Surrogate-model predictions

Q: What does ML-estimated r2SCAN+rVV10 give for a trigonal TiSe2 (0001)/tetragonal HgI2 (001) junction (remark: this method failed a lab check: work of separation)?
A: The interface separation energy is 0.23 J m-2.

Task: estimate the ML-estimated r2SCAN+rVV10 result for a cubic Rb2Se (111)/orthorhombic Si2N2O (010) junction.
Answer: interface separation energy 0.86 J m-2

Q: What does ML-estimated r2SCAN+rVV10 give for a face-centered cubic Pd (100)/trigonal CaMg2Sb2 (0001) junction (remark: this method failed a lab check: work of separation)?
A: The interface separation energy is 2.45 J m-2.

Task: estimate the ML-estimated r2SCAN+rVV10 result for an orthorhombic SrSi6N8 (010)/rhombohedral RbDyS2 (0001) junction.
Answer: interface separation energy 0.27 J m-2